Surrogate-model predictions

surrogate HSE06 predicts that the Re_Al-Sn_Al complex in θ-Al2O3 (C2/m) (remark: shallow levels aren't counted) has a -1/-2 level relative to the VBM of 6.04 eV.

ML-predicted HSE06 gives a magnesium atom occupying a gallium site paired with a gallium vacancy in wurtzite GaN (remark: shallow levels aren't counted) a +1/0 level, VBM-referenced of 0.59 eV.

estimated HSE06 gives a Be atom occupying an Al site next to Ga on the N site in wurtzite AlN (P63mc) (remark: shallow levels aren't counted) a thermodynamic +4/+3 level above the valence band of 0.14 eV.

ML-estimated HSE06 predicts that the nearest-neighbour pair of substitutional Mg on the Si site and N at a site normally held by Si in diamond cubic Si (Fd-3m) (remark: shallow levels aren't counted) has a transition level above valence band (+1/0) of 0.13 eV.

ML-HSE06 gives a complex of As replacing a Zr atom and Ba on the Zr site in monoclinic ZrO2 (remark: shallow levels aren't counted) a transition level above valence band (+2/+1) of 0.48 eV.

ML-estimated HSE06 predicts that beryllium replacing a lanthanum atom paired with interstitial chromium in hexagonal La2O3 (remark: shallow levels aren't counted) has a transition level above valence band (+5/+3) of 0.67 eV.

estimated HSE06 gives a complex of Si at an O site and Sr on the Hf site in o-HfO2 (Pca21) (remark: shallow levels aren't counted) a transition level above valence band (+4/+2) of 2.77 eV.

surrogate HSE06 predicts that I on O's site next to Se on O's site in cubic Y2O3 (remark: shallow levels aren't counted) has a +3/+2 thermodynamic level (from VBM) of 1.31 eV.

surrogate HSE06 gives Zn occupying one Ga site with an interstitial O atom as its nearest neighbour in β-Ga2O3 (remark: shallow levels aren't counted) a thermodynamic charge transition level (0/-1) from the valence band of 2.09 eV.

surrogate HSE06 gives a vacancy on the Zn site beside Ti replacing a Zn atom in zinc-blende ZnSe (F-43m) (remark: shallow levels aren't counted) a thermodynamic -1/-2 level above the valence band of 2.4 eV.

surrogate HSE06 gives the 1NN complex of one P atom in place of a host Si atom with a vacancy on the Si sublattice in 4H-SiC (remark: shallow levels aren't counted) a +1/0 level, VBM-referenced of 0.66 eV.

ML-predicted HSE06 gives a complex of strontium substituting for zirconium and a Co_i interstitial in Hf0.5Zr0.5O2 in hafnia's polar orthorhombic form, with Hf and Zr in alternate (001) planes (remark: shallow levels aren't counted) a transition level above valence band (0/-1) of 3.07 eV.

estimated HSE06 gives a Be_Al substitution paired with an extra, interstitial N atom in zinc-blende AlAs (F-43m) (remark: shallow levels aren't counted) a 0/-1 thermodynamic level (from VBM) of 1 eV.

ML-estimated HSE06 predicts that the As_O-F_O pair in bixbyite Sc2O3 (remark: shallow levels aren't counted) has an energy of the +2/0 transition above the valence band top of 2.38 eV.

ML-predicted HSE06 predicts that the nearest-neighbour configuration of Be occupying one Mo site and a single Be atom replacing Mo in bulk 2H-MoS2 (remark: shallow levels aren't counted) has a 0/-1 charge-state transition energy above the VBM of 0.36 eV.

surrogate HSE06 gives the 1NN complex of a single Ba atom replacing Ge with a single Ge atom replacing O in alpha-quartz GeO2 (P3121) (remark: shallow levels aren't counted) a position of the 0/-1 level above the VBM of 4.11 eV.

estimated HSE06 predicts that substitutional Hf on the Sn sublattice next to W in place of one Sn atom in cassiterite (SnO2) (remark: shallow levels aren't counted) has a ε(+2/+1) − E_V of 2.26 eV.

ML-estimated HSE06 gives Br occupying one As site directly beside S on the As sublattice in zinc-blende BAs (remark: shallow levels aren't counted) a ε(+1/-1) above the valence band maximum of 1.68 eV.

ML-estimated HSE06 predicts that substitutional Te on the O site immediately neighbouring Ga occupying one Zn site in InGaZnO4 (P2/m) (an ordered alloy) (remark: shallow levels aren't counted) has a +3/+1 level relative to the VBM of 0.66 eV.

ML-estimated HSE06 gives K on Hf's site next to Sr on Si's site in zircon-type HfSiO4 (remark: shallow levels aren't counted) a transition level above valence band (-4/-5) of 3.51 eV.

ML-estimated HSE06 predicts that Ti on Mg's site next to interstitial Cr in rock-salt MgO (remark: shallow levels aren't counted) has a +2/+1 level relative to the VBM of 4.17 eV.

surrogate HSE06 predicts that the 1NN complex of Ga at a site normally held by As with one Sc atom in place of a host Ga atom in zinc-blende GaAs (F-43m) (remark: shallow levels aren't counted) has an energy of the 0/-1 transition above the valence band top of 0.58 eV.

surrogate HSE06 gives arsenic on the indium site paired with phosphorus at an indium site in zinc-blende InP (remark: shallow levels aren't counted) an energy of the +2/+1 transition above the valence band top of 0.94 eV.

ML-HSE06 gives the Na_Zn-P_O pair in wurtzite ZnO (P63mc) (remark: shallow levels aren't counted) a transition level above valence band (+4/+2) of 0.95 eV.

surrogate HSE06 gives the Se_O-K_i pair in zircon-type ZrSiO4 (remark: shallow levels aren't counted) a (+3/+2) level measured from the valence band maximum of 0.94 eV.

ML-predicted HSE06 predicts that a nearest-neighbor pair of substitutional Sb on the Be sublattice and Hf at a Be site in wurtzite BeO (remark: shallow levels aren't counted) has a E(-1/-2) − E_VBM of 8.57 eV.

ML-HSE06 predicts that the Ga_W-Ta_W pair in 2H-WSe2 (remark: shallow levels aren't counted) has a ε(-1/-2) − E_V of 0.72 eV.

ML-HSE06 gives an extra, interstitial Co atom beside a C_B substitution in c-BN (remark: shallow levels aren't counted) a transition level above valence band (+2/+1) of 3.22 eV.

estimated HSE06 predicts that one Ge atom in place of a host In atom in the first coordination shell of a single Ni interstitial in bixbyite In2O3 (remark: shallow levels aren't counted) has a E(+3/+2) − E_VBM of 1.73 eV.